Rough figures, taken from calculations and perturbed at random.

Approximate HSE06+SOC | Se for Si in the film (site 37, with 6 Ti and 1 Si as neighbours) at a contact of amorphous Ti0.50(Si,Ge)0.50 on Si0.5Ge0.5, wide sample 9 | electron SBH shift | about 0.01 eV
As for a substitutional arsenic dopant at the a-Ti0.50(Si,Ge)0.50-on-Si0.5Ge0.5 contact (wide sample 1, atomic layer 4, Si site 1, neighbouring atoms: 2 Ge and 2 Si), the electron SBH shift with approximate r²SCAN (VASP, relaxed) comes out at about -0.5 eV.
System: the Sb_Si defect coordinated to 2 Ge and 2 Si at site 2 in plane 1 of Si0.5Ge0.5/a-Ti0.50(Si,Ge)0.50 junction sample 11; functional: approximate r²SCAN (VASP, relaxed, k points: 4, spin orbit: False); electron SBH shift: -0.64 eV.
The entry for a-Ti0.62(Si,Ge)0.38/Si0.5Ge0.5 contact sample no. 4 with S_Ge at film site no. 6 (7 Ti + 2 Si coordination) records the approximate HSE06+SOC electron SBH shift as 0.0 eV.
The approximate r²SCAN (VASP, relaxed, k points: 3) result for the electron SBH shift of the in-film Se-on-Si substitution with 5 Ti and 3 Si neighbours at the a-Ti0.50Si0.50-on-Si contact (site 8, wide sample 9) is about 0.0 eV.
The entry for interstitial boron occupying a film void with no near neighbours (site 2) in model 12 of the amorphous Ti0.50(Si,Ge)0.50-on-Si0.5Ge0.5 contact records the approximate r²SCAN (Ansatz, unrelaxed) electron SBH shift as -0.30 eV.
The approximate HSE06+SOC electron SBH shift for the Sb-on-Si defect in atomic layer 3 (site 4, next to 4 Si atoms) of the Si/amorphous Co0.50Si0.50 junction, sample 2 is -0.5 eV.
The electron SBH shift for Ga_Si in the film at the a-Ti0.50(Si,Ge)0.50/Si0.5Ge0.5 interface (sample 7, site 1, coordination: 1 Ge, 3 Si), according to approximate r²SCAN (VASP, relaxed), is 0.49 eV.
This section concerns the Se dopant occupying Si site 3 in plane 2 of an amorphous Ti0.50Si0.50 contact to Si (3 Ti and 3 Si nearest neighbors, sample 11), whose electron SBH shift in approximate HSE06+SOC is -0.3 eV.
At the approximate r²SCAN (VASP, relaxed, k points: 4) level, the electron SBH shift for the As_Si defect coordinated to 3 Ge and 1 Si at site 1 in plane 3 of Si0.5Ge0.5/a-Ti0.50(Si,Ge)0.50 junction sample 7 is about -0.83 eV.
With exchange and correlation described by approximate r²SCAN (VASP, relaxed, force limit: 0.01), the electron SBH shift for a substitutional tin dopant at the a-Ti0.50(Si,Ge)0.50-on-Si0.5Ge0.5 contact (wide sample 1, atomic layer 2, Si site 1, neighbouring atoms: 3 Ge and 1 Si) is -0.04 eV.
With approximate r²SCAN (VASP, relaxed, k points: 4), the electron SBH shift for the Ga dopant occupying Si site 4 in plane 2 of an amorphous Ti0.50Si0.50 contact to Si (2 Ti and 4 Si nearest neighbors, sample 9) is 0.2 eV.
Going by approximate r²SCAN (VASP, relaxed), the electron SBH shift for P for Si in plane 1 (site 6, with 4 Ti and 3 Si as neighbours) at a contact of amorphous Ti0.50Si0.50 on Si, wide sample 4 should be 0.06 eV.
Applied to substitutional Sb on Ge site 3 of plane 4, with 3 Ge and 1 Si nearest neighbors, in sample 3 of an amorphous Ti0.50(Si,Ge)0.50 contact to Si0.5Ge0.5, approximate r²SCAN (VASP, relaxed) gives the electron SBH shift as -0.66 eV.
